Estimated by a model fitted to DFT

Q: What does estimated r²SCAN+rVV10 give for Y₃Ge₅(011) (Fdd2)/YSi₂(101̄0) (P6/mmm)?
A: The interfacial work of separation is 1.79 J/m².

Q: What does estimated r²SCAN+rVV10 give for SnO(001) (P4/nmm)/Bi₂SiO₅(100) (Cmc2₁)?
A: The interfacial work of separation is 0.51 J/m².